Estimated by a model fitted to DFT

monoclinic HfO2 (space group P21/c), La occupying one Hf site as a nearest neighbour of the F interstitial / ML-HSE06 / association energy for La_Hf(0) + F_i(0) → La_Hf–F_i(0): 1.79 eV
4H-SiC, Cl on C moving with a neighbouring V_C [+1] / ML-r2SCAN / migration barrier: 4.14 eV